Estimates for ideal, clean interfaces

| formula | theory | remark | work of interfacial separation [J m⁻²] |
|---|---|---|---|
| Na(100) on top of Ba2ZnO3(001) | ML-estimated r2SCAN+rVV10 | this method failed a lab check: work of separation | 0.6 |
| Zr5Al3C(10-10) on top of PbTe(110) | ML-estimated r2SCAN+rVV10 | this method failed a lab check: work of separation | 1.4 |
| Hf3Ge2(110) on top of Ag(110) | ML-estimated r2SCAN+rVV10 | - | 2.7 |
| Im-3m Cr(100) on Pm-3n Nb3Te(110) | ML-estimated r2SCAN+rVV10 | - | 4 |
| Pt3Si(11-1) on top of Ti3AlC2(0001) | ML-estimated r2SCAN+rVV10 | - | 5.1 |
| Pmn21 WTe2(001) on Im-3m W(100) | ML-estimated r2SCAN+rVV10 | - | 2 |
| P6/mmm YB2(10-11) on I41/a CaMoO4(001) | ML-estimated r2SCAN+rVV10 | this method failed a lab check: work of separation | 1.4 |
| DyH2(111) on top of KNdS2(0001) | ML-estimated r2SCAN+rVV10 | this method failed a lab check: work of separation | 0.2 |
| Pr(0001) on top of IrSi(101) | ML-estimated r2SCAN+rVV10 | - | 3.3 |
| Ir3Si(001) on top of Ba3GeO(010) | ML-estimated r2SCAN+rVV10 | this method failed a lab check: work of separation | 1.7 |
| Nb2C(100) on top of BiTi8O7(010) | ML-estimated r2SCAN+rVV10 | - | 2.9 |
| PtTe2(0001) on top of LaNbO4(110) | ML-estimated r2SCAN+rVV10 | this method failed a lab check: work of separation | 0.4 |